SiGe (Ge fraction 0.9375)–InPSb (Sb fraction 0.5625) heterointerface on Ge(110) | ML-HSE06 with spin–orbit coupling (remark: this method failed a lab check) | conduction band offset (InP0.4375Sb0.5625 relative to Si0.0625Ge0.9375): -0.40 eV
GaSb–InAlSb (In fraction 0.375) heterointerface on In0.25Al0.75Sb(001) | ML-HSE06 with spin–orbit coupling (remark: this method failed a lab check) | conduction band offset (In0.375Al0.625Sb relative to GaSb): 0.66 eV
InGaAs (In fraction 0.375)–Al0.75Ga0.25As0.875Sb0.125 heterointerface on In0.125Ga0.875As(001) | ML-HSE06 with spin–orbit coupling (remark: this method failed a lab check) | conduction band offset (Al0.75Ga0.25As0.875Sb0.125 relative to In0.375Ga0.625As): 0.64 eV
InAlAs (In fraction 0.875)–GaSb heterointerface on In0.1875Al0.8125Sb(001) | ML-HSE06 with spin–orbit coupling (remark: this method failed a lab check) | conduction band offset (GaSb relative to In0.875Al0.125As): 0.63 eV